Machine-learning estimates, not calculations

compound, theory, work of separation (WoS) [J/m^2]
SrSn2As2 (0001) on top of NbTe2 (10-1), ML-estimated r2SCAN+rVV10, 0.33